melt-quenched amorphous cobalt-titanium-bismuth-oxygen (23 at.% Co, 22 at.% Ti, 20 at.% Bi and 35 at.% O)
functional: ML-r2SCAN
remark: a learned potential made the glass; the modulus is about 15% above a fully relaxed glass's
Young's modulus: 76 GPa

amorphous Co88Mo12 oxide
functional: ML-r²SCAN+rVV10
remark: a learned potential made the glass
Young's modulus: 94 GPa